Within ML-r2SCAN+U, ordered CaGe₀.₅Sn₀.₅O₃ (P2₁/c) (T = 300 K) is found to have a κ_L (isotopically pure) of 7.1 W/m·K. Within ML-DFT (r2SCAN), ordered CdSnAs₀.₅P₁.₅ (C2) is found to have a directionally averaged lattice thermal conductivity κ_l at 300 K for a monoisotopic composition (Peierls–Boltzmann equation, r2SCAN) of 13.1 W/m·K. Within ML-r2SCAN+rVV10, the zinc antimonide ZnSb₂ (P2₁/c) is found to have a directionally averaged lattice thermal conductivity κ_l at 300 K for a monoisotopic composition (Peierls–Boltzmann equation, r2SCAN) of 7.3 W/m·K. Within ML-r2SCAN+rVV10, C16H13BrO4 (P-1) is found to have a directionally averaged lattice thermal conductivity κ_l at 300 K for a monoisotopic composition (Peierls–Boltzmann equation, r2SCAN) of 1.42 W/m·K. Within ML-DFT (r2SCAN), Mn₂Si₃Bi₁₂Rh₄Se₂₉ (P3̄m1) (T = 300 K) is found to have a κ_L (isotopically pure) of 0.94 W/m·K. Within ML-DFT (r2SCAN), C₁₂H₁₃BN₈ (P2₁) (T = 300 K) is found to have a κ_L (isotopically pure) of 1.20 W/m·K. Within ML-r2SCAN+rVV10, ordered CuTe₀.₅S₁.₅ (Cc) is found to have a directionally averaged lattice thermal conductivity κ_l at 300 K for a monoisotopic composition (Peierls–Boltzmann equation, r2SCAN) of 1.35 W/m·K. Within ML-DFT (r2SCAN), ordered Mg₀.₅Cd₀.₅SiAs₂ (I4̄) is found to have a directionally averaged lattice thermal conductivity κ_l at 300 K for a monoisotopic composition (Peierls–Boltzmann equation, r2SCAN) of 10.3 W/m·K.